Approximate values from a learned model for materials that may not exist (not first-principles results)

Calculations on a (01-12)-oriented BaCaZn4Ga2Co2 surface [R3, no. 146] with ML-DFT (r2SCAN) yield a specific surface energy of 0.94 J/m2.

With ML-r²SCAN+rVV10, we obtain for the Co2FeAl(111)/hexagonal molybdenum ditelluride (0001) interface (remark: this method failed a lab check) a W_sep of 1.38 J/m2.